Learned estimates of DFT results for materials that may not exist:

Formula & Space group & System & Functional & Remark & Acceptor level (0/-) above E$_v$ [eV] \\
\hline
MgNiO$_2$ & R-3m & Li dopant on a Mg site & ML-r²SCAN with HSE06 band edges & further charges may be stable & 0.78 \\
Ag$_2$GaInS$_4$ & I-4 & Ag on the Ga site & ML-HSE06 & further charges may be stable & 0.58 \\
Mo2Se3S & P3m1 & Nb on Mo's site & ML-r²SCAN+rVV10 with HSE06 band edges & further charges may be stable & 0.07 \\
magnesium tin nitride & Pna2$_1$ & C dopant on a N site & ML-r²SCAN with HSE06 band edges & further charges may be stable & 1.69 \\
AgGe2AlTe4 & I-42m & Al vacancy & ML-HSE06 & further charges may be stable & 0.01 \\
DyBi2O4I & P4/mmm & Se on I's site & ML-r²SCAN with HSE06 band edges & further charges may be stable; 4f levels left out & 0.85 \\
Sn2P2Se6 & P21/c & N on Se's site & ML-HSE06 & further charges may be stable & 0.06 \\
iridium trifluoride & R-3c & Te dopant on a F site & ML-DD-RSH-CAM & further charges may be stable & 3.23 \\